Properties predicted by machine learning for known or invented materials (not calculations).

a-Al₂O₃–Ge₇Sn interface by ML-r2SCAN with hybrid band edges (remark: a learned potential made the glass; this method failed a lab check) -> conduction band step from Ge₇Sn to Al₂O₃ 3.14 eV
amorphous Ti0.7Sn0.3O2 on Si by ML-r2SCAN with hybrid band edges (remark: a learned potential made the glass; this method failed a lab check) -> conduction band step from Si to Ti₀.₇Sn₀.₃O₂ 0.16 eV
amorphous Sc0.7Zn0.3O1.35 on GaN by ML-r2SCAN with hybrid band edges (remark: a learned potential made the glass; this method failed a lab check) -> conduction band step from GaN to Sc₀.₇Zn₀.₃O₁.₃₅ 1.24 eV
a-ErPO₄–1L MoSe₂ interface by ML-r2SCAN with hybrid band edges (remark: a learned potential made the glass; this method failed a lab check; 4f levels left out) -> conduction band step from MoSe₂ to ErPO₄ 2.82 eV
a-In₀.₈Ta₀.₂O₁.₇–4H-SiC interface by ML-r2SCAN with hybrid band edges (remark: a learned potential made the glass; this method failed a lab check) -> conduction band step from 4H-SiC to In₀.₈Ta₀.₂O₁.₇ -1.73 eV
a-Nb₀.₈Mg₀.₂O₁.₆N₀.₄–Ge interface by ML-r2SCAN with hybrid band edges (remark: a learned potential made the glass; this method failed a lab check) -> conduction band step from Ge to Nb₀.₈Mg₀.₂O₁.₆N₀.₄ 0.96 eV
a-In₀.₇Ga₀.₃O₁.₅–Ge interface by ML-r2SCAN with hybrid band edges (remark: a learned potential made the glass; this method failed a lab check) -> conduction band step from Ge to In₀.₇Ga₀.₃O₁.₅ -0.60 eV
a-GaNbO₄–Ge interface by ML-r2SCAN with hybrid band edges (remark: a learned potential made the glass; this method failed a lab check) -> conduction band step from Ge to GaNbO₄ 1.40 eV
amorphous Ti0.8Nb0.2O2.1 on Ga2AsP by ML-r2SCAN with hybrid band edges (remark: a learned potential made the glass; this method failed a lab check) -> conduction band step from Ga₂AsP to Ti₀.₈Nb₀.₂O₂.₁ 0.18 eV
amorphous Mg2Y2O5 on InAs by ML-r2SCAN with hybrid band edges (remark: a learned potential made the glass; this method failed a lab check) -> conduction band step from InAs to Mg₂Y₂O₅ 3.08 eV
a-N₂O₃–Ga₂AsSb interface by ML-r2SCAN with hybrid band edges (remark: a learned potential made the glass; this method failed a lab check) -> conduction band step from Ga₂AsSb to N₂O₃ 2.65 eV
a-TbO₁.₂₉N₀.₁₄–4H-SiC interface by ML-r2SCAN with hybrid band edges (remark: a learned potential made the glass; this method failed a lab check; 4f levels left out) -> conduction band step from 4H-SiC to Tb₁O₁.₂₉N₀.₁₄ -0.19 eV
amorphous Zn0.6Be0.4O1 on 4H-SiC by ML-r2SCAN with hybrid band edges (remark: a learned potential made the glass; this method failed a lab check) -> conduction band step from 4H-SiC to Zn₀.₆Be₀.₄O₁ -0.81 eV
a-Nb₀.₉Al₀.₁O₂.₄–SiGe interface by ML-r2SCAN with hybrid band edges (remark: a learned potential made the glass; this method failed a lab check) -> conduction band step from SiGe to Nb₀.₉Al₀.₁O₂.₄ 0.46 eV
a-Nb₀.₇Zr₀.₃O₂.₃₅–GaN interface by ML-r2SCAN with hybrid band edges (remark: a learned potential made the glass; this method failed a lab check) -> conduction band step from GaN to Nb₀.₇Zr₀.₃O₂.₃₅ 0.88 eV
a-BNbO₄–1L WS₂ interface by ML-r2SCAN with hybrid band edges (remark: a learned potential made the glass; this method failed a lab check) -> conduction band step from WS₂ to BNbO₄ 0.30 eV
amorphous Lu0.9B0.1O1.5 on GaN by ML-r2SCAN with hybrid band edges (remark: a learned potential made the glass; this method failed a lab check) -> conduction band step from GaN to Lu₀.₉B₀.₁O₁.₅ 1.57 eV
amorphous Y0.7P0.3O1.8 on monolayer MoS2 by ML-r2SCAN with hybrid band edges (remark: a learned potential made the glass; this method failed a lab check) -> conduction band step from MoS₂ to Y₀.₇P₀.₃O₁.₈ 3.51 eV
a-Ge₀.₆La₀.₄O₁.₁N₀.₄₇–4H-SiC interface by ML-r2SCAN with hybrid band edges (remark: a learned potential made the glass; this method failed a lab check) -> conduction band step from 4H-SiC to Ge₀.₆La₀.₄O₁.₁N₀.₄₇ 0.17 eV
a-Si₀.₈Ta₀.₂O₁.₈N₀.₂–SiGe₃ interface by ML-r2SCAN with hybrid band edges (remark: a learned potential made the glass; this method failed a lab check) -> conduction band step from SiGe₃ to Si₀.₈Ta₀.₂O₁.₈N₀.₂ 2.51 eV
amorphous Ti0.6Ca0.4O1.6 on 4H-SiC by ML-r2SCAN with hybrid band edges (remark: a learned potential made the glass; this method failed a lab check) -> conduction band step from 4H-SiC to Ti₀.₆Ca₀.₄O₁.₆ -0.27 eV
amorphous Si0.8Sc0.2O1.38N0.35 on Si3Ge by ML-r2SCAN with hybrid band edges (remark: a learned potential made the glass; this method failed a lab check) -> conduction band step from Si₃Ge to Si₀.₈Sc₀.₂O₁.₃₈N₀.₃₅ 2.62 eV
a-CaO–GaN interface by ML-r2SCAN with hybrid band edges (remark: a learned potential made the glass; this method failed a lab check) -> conduction band step from GaN to CaO 1.04 eV
amorphous Hf0.8Y0.2O1.9 on GaN by ML-r2SCAN with hybrid band edges (remark: a learned potential made the glass; this method failed a lab check) -> conduction band step from GaN to Hf₀.₈Y₀.₂O₁.₉ 1.81 eV